A machine-learned model estimated all of the following values to approximate the stated functional; they are not calculations or measurements. Some random noise has been added.

For the Cu(001)/ZrO2-ended cubic perovskite-type BaZrO3(001) interface after the addition of 5.7 atoms of Cl per square nanometre (remark: not checked against measurements), ML-estimated r2SCAN gives the relaxed film-substrate work of separation as 0.2 J/m².
The ML-estimated r2SCAN number for the interfacial work of separation of the Ru(0001)-on-baddeleyite-type HfO2(-111) interface carrying S at a coverage of 3/4 ML (remark: not checked against measurements) is 0.2 J/m2.
The entry for a complex of a single C adatom and Mg substituting for Te at nearest-neighbour separation in monolayer MoTe2 records the ML-estimated HSE06 binding energy (energy released when two neutral defects form a neutral pair) as 1.86 eV.
For an extra O atom between lattice sites at the buried interface of ZrGe-covered Si(001) (remark: an idealized interface), the best-site segregation energy (interface minus semiconductor interior) expected from ML-estimated r2SCAN is -0.9 eV.
Turning to Hf at a site normally held by Ge immediately neighbouring N on a host lattice site in Ge (Fd-3m), the ML-estimated HSE06 neutral-pair binding energy amounts to about 2.7 eV.
Entry for one Ga atom in place of a host Ge atom sitting between the V3Si (A15) film and the Ge(110) surface (remark: an idealized interface): ML-estimated r2SCAN bulk-to-interface segregation energy = -0.2 eV.
The ML-estimated HSE06 result for the complex binding energy (sum of the two neutral formation energies minus that of the neutral pair) of Cd on the Si sublattice and a substitutional Bi atom on neighbouring sites in silicon is 2.02 eV.
ML-estimated r2SCAN work of adhesion (energy per area to part the interface into relaxed surfaces, leaving the impurity where the energy is lower) for Cu(111)/LaGaO3(100) (orthorhombic perovskite structure) with S at an areal density of 11.7 nm^-2 between film and substrate (remark: not checked against measurements): 0.1 J/m².
Estimated relaxed separation work for the CuAu(101)/rock salt-type LiF(001) stack with 12.7 atoms/nm² of Cl between the layers (remark: this method failed a lab check: a work of adhesion's change between two substrates) (ML-estimated r2SCAN+rVV10): about 0.45 J/m².
For the association energy (energy released on pairing, with all species neutral) of InGaZnO4 (P2/m) with the Ca-on-In substitution sitting right next to substitutional Co on the In site, ML-estimated HSE06 yields 0.68 eV.
The ML-estimated r2SCAN functional places the segregation energy per dopant atom for the As_Si substitutional defect sitting between the Bi film and the Si(001) surface (remark: an idealized interface) at -0.8 eV.
Note that the ML-estimated r2SCAN+rVV10 relaxed separation work (lower of the values for leaving the impurity on the film or on the substrate) for Sb(0001) on ZnO(10-10) (wurtzite structure) with 1.33 ML of O between them (remark: this method failed a lab check: a work of adhesion's change between two substrates) is about 0.5 J/m2.
Entry for Mg on the Si sublattice with one Na atom in place of a host Ge atom as its nearest neighbour in SiGe, ordered as zinc blende (the real alloy is random): ML-estimated HSE06 complex binding energy (sum of the two neutral formation energies minus that of the neutral pair) = 1.85 eV.
The association energy (energy released on pairing, with all species neutral) obtained with ML-estimated HSE06 for Pd occupying one Mg site in the first coordination shell of Be substituting for Mg in rock-salt MgO is 1.2 eV.
For the separation energy per unit area (after relaxation, impurity kept on the side that minimizes the energy) of a film of Mo(110) on Y2Si2O7(110) (thortveitite structure) with 1.0e15 P atoms per square centimetre at the interface (remark: this method failed a lab check: a work of adhesion's change between two substrates), ML-estimated r2SCAN+rVV10 yields about 0.7 J/m².
Here the pair binding energy (energy of the isolated neutral defects minus that of the neutral pair) for the nearest-neighbour pair of the Si-on-O substitution and Y at a site normally held by Ga in β-Ga2O3 is given by ML-estimated HSE06 as -0.88 eV.
For the C2V complex in Si (Fd-3m) with interstitial Mn attached, the incremental binding energy (separate cluster and interstitial minus the combined complex, all neutral) expected from ML-estimated HSE06 is 3.5 eV.
Estimated pair binding energy (neutral charge states, negative if unbound) for H substituting for O and the Cu interstitial side by side in La2O3 (P-3m1) (ML-estimated HSE06): 2.9 eV.
